Surrogate-model predictions

Calculations on a complex of Nb at a Ga site and an O atom occupying a N site in hexagonal GaN with surrogate HSE06 yield a binding energy evaluated at the conduction band's bottom of 0.29 eV.
With ML-HSE06, we obtain for an interstitial Co atom next to N occupying one O site in monoclinic HfO2 (remark: shallow levels aren't counted) a transition level above valence band (+1/0) of 3.17 eV.